Rough figures, taken from calculations and perturbed at random.

The value we adopt for the approximate DFT-HSE06 binding energy (positive if they attract) (between neutral defects) of a defect pair of substitutional C on the N site and substitutional Li on the Ga site in GaN (remark: C_N–Li_Ga can rearrange into a lower defect) is about 1.29 eV.
Property: binding energy (positive if they attract) (between neutral defects); system: a defect pair of substitutional Cl on the Se site and substitutional Cl on the Se site in 2H-WSe2 (P63/mmc, No. 194); approximate DFT-HSE06 value: 0.4 eV.
Entry for a defect pair of substitutional B on the C site and substitutional Cl on the C site in 4H-SiC: approximate DFT-HSE06 binding energy (positive if they attract) (between neutral defects) = 2.54 eV.
If approximate DFT-HSE06 is used for a defect pair of substitutional In and Ni in an interstitial position in Si, the resulting binding energy (positive if they attract) (between neutral defects) is about 0.57 eV.
Entry for a defect pair of substitutional Fe on the Ga site and substitutional S on the O site in beta-Ga2O3 (C2/m, No. 12): approximate DFT-HSE06 binding energy (positive if they attract) (between neutral defects) = about 0.3 eV.
The approximate DFT-HSE06 result for the binding energy (positive if they attract) (between neutral defects) of a defect pair of substitutional C on the Ga site and substitutional S on the N site in GaN (remark: the host may rearrange around C_Ga–S_N(0)) is 1.83 eV.
Approximate DFT-HSE06 puts the binding energy (positive if they attract) (between neutral defects) for F on O's site next to Si on Sc's site in cubic Sc2O3 (Ia-3) at about 1.5 eV.
Checked the approximate DFT-HSE06 binding energy (positive if they attract) (between neutral defects) for a defect pair of substitutional Ag on the Zn site and Li in an interstitial position in ZnO and got 2.50 eV.
Result for a defect pair of substitutional B and substitutional Si in Ge, approximate DFT-HSE06 level, binding energy (positive if they attract) (between neutral defects): -0.2 eV.
For Ge on Si's site next to Sn on Si's site in diamond cubic Si (Fd-3m), the binding energy (positive if they attract) (between neutral defects) at the approximate DFT-HSE06 level of theory is about -0.09 eV.
Here the binding energy (positive if they attract) (between neutral defects) for a defect pair of substitutional S and a vacancy in Ge is given by approximate DFT-HSE06 as about 2.66 eV.
Going by approximate DFT-HSE06, the binding energy (positive if they attract) (between neutral defects) for a defect pair of substitutional P on the N site and Be in an interstitial position in GaN (remark: the host may rearrange around P_N–Be_i(0)) should be 0.48 eV.
Approximate DFT-HSE06 puts the binding energy (positive if they attract) (between neutral defects) for a defect pair of the Si vacancy and F in an interstitial position in 4H-SiC (remark: v_Si–F_i can rearrange into a lower defect; v_Si can rearrange into a lower defect) at 5.02 eV.
Q: What is the approximate DFT-HSE06 binding energy (positive if they attract) (between neutral defects) for As on Te's site next to interstitial H in zinc-blende CdTe (F-43m)? A: 2.6 eV.
The approximate DFT-HSE06 prediction for the binding energy (positive if they attract) (between neutral defects) of a defect pair of N in an interstitial position and N in an interstitial position in monoclinic HfO2 (remark: N_i can rearrange into a lower defect) is about 2.8 eV.
The approximate DFT-HSE06 prediction for the binding energy (positive if they attract) (between neutral defects) of Sc on Hf's site next to Sc on Hf's site in monoclinic HfO2 (P21/c) is about 1.34 eV.
The approximate DFT-HSE06 value of the binding energy (positive if they attract) (between neutral defects) for a defect pair of substitutional C on the O site and substitutional La on the Hf site in HfZrO4 (Pc, No. 7, an ordered alloy) is about 2.9 eV.
